1. CaIn₂Se₄ (#82), migration of the calcium vacancy, ion charge: 2, path: the easiest: ML-r2SCAN+rVV10 on a learned potential's paths migration barrier 0.86 eV
2. Sr₃ZnPb₂Sn (#160): ML-r²SCAN shear modulus 23.8 GPa